amorphous Si70B16Ba7W7 oxide by ML-r2SCAN+rVV10 (remark: a learned potential made the glass) => energy of formation from the elements -2.87 eV atom⁻¹
amorphous titanium-gallium (76 at.% Ti and 24 at.% Ga) by ML-r2SCAN+rVV10 (remark: a learned potential made the glass) => energy of formation from the elements -0.18 eV atom⁻¹
amorphous copper-zirconium-aluminum-tantalum (37 at.% Cu, 22 at.% Zr, 21 at.% Al and 20 at.% Ta) by ML-DFT-r2SCAN (remark: a learned potential made the glass) => energy of formation from the elements -0.09 eV atom⁻¹
amorphous Zn50Cr39Hf11 oxide by ML-r2SCAN+rVV10 (remark: a learned potential made the glass) => energy of formation from the elements -2.20 eV atom⁻¹
amorphous Co51B41C8 by ML-DFT-r2SCAN (remark: a learned potential made the glass) => energy of formation from the elements 0.04 eV atom⁻¹
amorphous tantalum-boron-hydrogen (40 at.% Ta, 25 at.% B and 35 at.% H, 2.024 g/cc) by ML-r2SCAN+rVV10 (remark: a learned potential made the glass) => energy of formation from the elements -0.14 eV atom⁻¹
amorphous Al39Zr36Y20Ca5 oxide by ML-r2SCAN+rVV10 (remark: a learned potential made the glass) => energy of formation from the elements -3.54 eV atom⁻¹
amorphous SiB<sub>0.818</sub> (2.346 g/cc) by ML-r2SCAN+rVV10 (remark: a learned potential made the glass) => energy of formation from the elements 0.30 eV atom⁻¹
amorphous Si<sub>30.3</sub>Ba<sub>2.8</sub>B<sub>1.4</sub>O<sub>65.5</sub> by ML-r2SCAN+rVV10 (remark: a learned potential made the glass) => energy of formation from the elements -2.99 eV atom⁻¹
amorphous Ni59In41 oxide by ML-r2SCAN+rVV10 (remark: a learned potential made the glass) => energy of formation from the elements -1.60 eV atom⁻¹
amorphous Zr<sub>20.6</sub>Y<sub>16.3</sub>Si<sub>2.8</sub>O<sub>38.6</sub>N<sub>21.7</sub> by ML-r2SCAN+rVV10 (remark: a learned potential made the glass) => energy of formation from the elements -2.94 eV atom⁻¹
amorphous Hf61Mg23Al16 oxide by ML-r2SCAN+rVV10 (remark: a learned potential made the glass) => energy of formation from the elements -3.52 eV atom⁻¹
amorphous BN:H (50 at.% B, 22 at.% N and 28 at.% H, 2.895 g/cc) by ML-r2SCAN+rVV10 (remark: a learned potential made the glass) => energy of formation from the elements -0.21 eV atom⁻¹
amorphous Nb<sub>23.3</sub>Zr<sub>6.2</sub>O<sub>70.5</sub> by ML-r2SCAN+rVV10 (remark: a learned potential made the glass) => energy of formation from the elements -3.00 eV atom⁻¹
amorphous Te55Sn23Si22 oxide by ML-r2SCAN+rVV10 (remark: a learned potential made the glass) => energy of formation from the elements -1.64 eV atom⁻¹
amorphous arsenic-antimony-tellurium (52 at.% As, 18 at.% Sb and 30 at.% Te) by ML-r2SCAN+rVV10 (remark: a learned potential made the glass) => energy of formation from the elements 0.10 eV atom⁻¹
amorphous Ta<sub>23</sub>Ti<sub>4.8</sub>Ba<sub>2.4</sub>O<sub>69.7</sub> by ML-r2SCAN+rVV10 (remark: a learned potential made the glass) => energy of formation from the elements -3.11 eV atom⁻¹
amorphous Ga<sub>11.2</sub>Ta<sub>10.9</sub>Sn<sub>8.1</sub>Zn<sub>4.9</sub>O<sub>65</sub> by ML-r2SCAN+rVV10 (remark: a learned potential made the glass) => energy of formation from the elements -2.28 eV atom⁻¹
amorphous germanium-tellurium-selenium (4 at.% Ge, 13 at.% Te and 83 at.% Se) by ML-r2SCAN+rVV10 (remark: a learned potential made the glass) => energy of formation from the elements 0.07 eV atom⁻¹
amorphous Si65Al30Y5 oxynitride with 51% N by ML-r2SCAN+rVV10 (remark: a learned potential made the glass) => energy of formation from the elements -2.05 eV atom⁻¹
amorphous Y<sub>11.1</sub>Al<sub>10.3</sub>Si<sub>8.9</sub>Hf<sub>6.6</sub>O<sub>63.1</sub> by ML-r2SCAN+rVV10 (remark: a learned potential made the glass) => energy of formation from the elements -3.46 eV atom⁻¹
amorphous lutetium-phosphorus-selenium (5 at.% Lu, 7 at.% P and 88 at.% Se) by ML-r2SCAN+rVV10 (remark: a learned potential made the glass) => energy of formation from the elements -0.05 eV atom⁻¹
amorphous B53Si47 at 2.297 g/cm³ by ML-r2SCAN+rVV10 (remark: a learned potential made the glass) => energy of formation from the elements 0.31 eV atom⁻¹
amorphous Si<sub>21.6</sub>Pb<sub>17.6</sub>O<sub>60.8</sub> by ML-r2SCAN+rVV10 (remark: a learned potential made the glass) => energy of formation from the elements -2.38 eV atom⁻¹
amorphous Ge15Te80Se5 by ML-r2SCAN+rVV10 (remark: a learned potential made the glass) => energy of formation from the elements 0.08 eV atom⁻¹
amorphous Co67B16Nb17 by ML-DFT-r2SCAN (remark: a learned potential made the glass) => energy of formation from the elements 0.00 eV atom⁻¹
amorphous Ga42In32P26 oxide by ML-r2SCAN+rVV10 (remark: a learned potential made the glass) => energy of formation from the elements -2.12 eV atom⁻¹
amorphous W<sub>17.6</sub>Te<sub>8.7</sub>Zn<sub>1.7</sub>O<sub>72</sub> by ML-r2SCAN+rVV10 (remark: a learned potential made the glass) => energy of formation from the elements -1.93 eV atom⁻¹
amorphous antimony-selenium-sulfur (27 at.% Sb, 36 at.% Se and 37 at.% S) by ML-r2SCAN+rVV10 (remark: a learned potential made the glass) => energy of formation from the elements -0.07 eV atom⁻¹
amorphous Hf<sub>21.5</sub>Zr<sub>9.3</sub>Li<sub>5</sub>O<sub>64.2</sub> by ML-r2SCAN+rVV10 (remark: a learned potential made the glass) => energy of formation from the elements -3.61 eV atom⁻¹
amorphous SiO2–TiO2–Al2O3 (91.8 mol% SiO2, 6.1 mol% TiO2, 2 mol% Al2O3) by ML-r2SCAN+rVV10 (remark: a learned potential made the glass) => energy of formation from the elements -3.00 eV atom⁻¹
amorphous Hf53La26Nb21 oxide by ML-r2SCAN+rVV10 (remark: a learned potential made the glass) => energy of formation from the elements -3.58 eV atom⁻¹